hexagonal ZnNi$_6$P$_4$ in P$\bar{6}$m2 was studied in ML-DFT-r2SCAN, where its density equals 6.96 g/cm³.